Surrogate-model predictions

ML-predicted r2SCAN+rVV10 gives cubic DyH2(111) on monoclinic MnPS3(001) (remark: this method failed a lab check: work of separation) a work of separation of 1.25 J/m².
ML-predicted r2SCAN+rVV10 gives Fm-3m CoSi2(111) on Fd-3m TiW(111) [bcc (111)] a work of separation of 4.5 J/m².
ML-predicted r2SCAN+rVV10 predicts that P-3m1 TiTe2(0001) on Fd-3m ZnAl2O4(111) (remark: this method failed a lab check: work of separation) has a work of separation of 0.81 J/m².
ML-predicted r2SCAN+rVV10 predicts that rhombohedral Sb2Te2Se(0001) on rhombohedral B(10-11) has a work of separation of 1.7 J/m².
ML-predicted r2SCAN+rVV10 predicts that AuCu3-type TmIn3(100) on monoclinic Sc2Si2O7(110) (remark: this method failed a lab check: work of separation) has a work of separation of 1.06 J/m².
ML-predicted r2SCAN+rVV10 predicts that cubic Cu3Au(100) on δ-UO3(100) (remark: this method failed a lab check: work of separation) has a work of separation of 1.45 J/m².
ML-predicted r2SCAN+rVV10 predicts that C40 TaGe2(10-10) on cubic Co2MnSi(110) has a work of separation of 3.27 J/m².
ML-predicted r2SCAN+rVV10 predicts that I4/mmm Sr4P2O(001) on Fm-3m Rb2PtCl6(100) has a work of separation of 0.5 J/m².
ML-predicted r2SCAN+rVV10 predicts that hexagonal CaAgAs(10-10) on trigonal Mg3Nb6O11(11-20) has a work of separation of 1.6 J/m².
ML-predicted r2SCAN+rVV10 predicts that cubic Co2MnSi(110) on bcc W(111) has a work of separation of 4.44 J/m².
ML-predicted r2SCAN+rVV10 gives the Sr(001)/LiF(001) interface (remark: this method failed a lab check: a work of adhesion's change between two substrates) a work of separation of 0.24 J/m².
ML-predicted r2SCAN+rVV10 predicts that Fm-3m NbC(100) on P212121 KAs(001) (remark: this method failed a lab check: work of separation) has a work of separation of 0.47 J/m².
ML-predicted r2SCAN+rVV10 gives hexagonal Nb5N6(0001) on tetragonal Ta3B2(111) a work of separation of 3.35 J/m².
ML-predicted r2SCAN+rVV10 predicts that body-centered tetragonal In(101) on rock-salt KI(110) (remark: this method failed a lab check: work of separation) has a work of separation of 0.29 J/m².
ML-predicted r2SCAN+rVV10 gives wurtz-stannite Cu2HgSiSe4(010) on cubic CeO2(111) a work of separation of 0.65 J/m².
ML-predicted r2SCAN+rVV10 predicts that orthorhombic BaPd(010) on B2 ErMg(111) has a work of separation of 1.35 J/m².